Estimated by a model fitted to DFT

{"compound": "Rh2O3 (001)/cubic CdS (110) interface", "method": "ML-predicted r2SCAN+rVV10", "W_sep [J m-2]": 1.13}